{"compound": "gallium(III) nitride (GaN)", "space_group": "P6_3mc, hexagonal", "system": "N vacancy", "method": "ML-DD-RSH-CAM", "remark": "further charges may be stable", "E(0/1−) - E_VBM [eV]": 3.75}
{"compound": "AcZnAsO", "space_group": "P4/nmm", "system": "Ac vacancy", "method": "ML-DFT-HSE06", "remark": "further charges may be stable", "E(0/1−) - E_VBM [eV]": 0.00}
{"compound": "CsAsS2", "space_group": "Pbca, orthorhombic", "system": "C incorporated on the As sublattice", "method": "ML-r²SCAN+rVV10 with HSE06 band edges", "remark": "further charges may be stable", "E(0/1−) - E_VBM [eV]": 1.15}
{"compound": "dipotassium tetrathionate (KS2O3)", "space_group": "Cc, monoclinic", "system": "F incorporated on the O sublattice", "method": "ML-DFT-HSE06", "remark": "further charges may be stable", "E(0/1−) - E_VBM [eV]": 2.61}
{"compound": "BiCl3", "space_group": "R-3", "system": "Sn on Bi's site", "method": "ML-r²SCAN+rVV10 with HSE06 band edges", "remark": "further charges may be stable", "E(0/1−) - E_VBM [eV]": 2.22}
{"compound": "MgCd3Te4", "space_group": "I-42m, tetragonal", "system": "Li incorporated on the Mg sublattice", "method": "ML-r²SCAN+rVV10 with HSE06 band edges", "remark": "further charges may be stable", "E(0/1−) - E_VBM [eV]": 0.11}
{"compound": "MnTi7O16", "space_group": "P-1, triclinic", "system": "Te incorporated on the O sublattice", "method": "ML-r²SCAN with HSE06 band edges", "remark": "further charges may be stable", "E(0/1−) - E_VBM [eV]": 2.70}
{"compound": "Rb2Te3", "space_group": "Pnma, orthorhombic", "system": "Sb incorporated on the Te sublattice", "method": "ML-DD-RSH-CAM", "remark": "further charges may be stable", "E(0/1−) - E_VBM [eV]": 1.13}
{"compound": "LiZr3HN4", "space_group": "Pmmm, orthorhombic", "system": "N antisite on the Zr site", "method": "ML-r²SCAN with HSE06 band edges", "remark": "further charges may be stable", "E(0/1−) - E_VBM [eV]": 0.98}
{"compound": "Mg2TeSe", "space_group": "I-42d, tetragonal", "system": "Se vacancy", "method": "ML-DD-RSH-CAM", "remark": "further charges may be stable", "E(0/1−) - E_VBM [eV]": 3.60}
{"compound": "LuIn3Cu4Te8", "space_group": "Cmce, orthorhombic", "system": "N incorporated on the Te sublattice", "method": "ML-r²SCAN+rVV10 with HSE06 band edges", "remark": "further charges may be stable", "E(0/1−) - E_VBM [eV]": 0.04}
{"compound": "Ga17O21N3", "space_group": "Cm, monoclinic", "system": "In incorporated on the N sublattice", "method": "ML-r²SCAN with HSE06 band edges", "remark": "further charges may be stable", "E(0/1−) - E_VBM [eV]": 3.51}